# Neural-network predictions for real and hypothetical materials (not first-principles results)

With ML-r2SCAN+rVV10, we obtain for a-Nb0.8Lu0.2O2.3 (remark: a learned potential made the glass) a formation energy of -3.01 eV/atom. With ML-r²SCAN, we obtain for a-W0.5B0.41Ta0.09 (remark: a learned potential made the glass) a formation energy of -0.02 eV/atom.